Estimated by a model fitted to DFT

Q: What does ML-estimated HSE06 give for the first-neighbour pair formed by a vacant Ga site and I occupying one O site in β-Ga2O3 (remark: shallow levels aren't counted)?
A: The transition level above valence band (+2/+1) is 1.54 eV.

Q: What does ML-estimated HSE06 give for a complex of Ca occupying one Sn site and Al substituting for Sn at nearest-neighbour separation in rutile SnO2 (space group P42/mnm) (remark: shallow levels aren't counted)?
A: The energy of the -1/-2 transition above the valence band top is 1.52 eV.

Q: What does ML-HSE06 give for a silicon atom occupying an aluminum site beside arsenic on the nitrogen site in wurtzite AlN (remark: shallow levels aren't counted)?
A: The transition level above valence band (+3/+2) is 0.07 eV.

Task: estimate the ML-HSE06 result for the Ag-on-Ge substitution next to an interstitial Li atom in rutile GeO2 (remark: shallow levels aren't counted).
Answer: energy of the -1/-2 transition above the valence band top 1.53 eV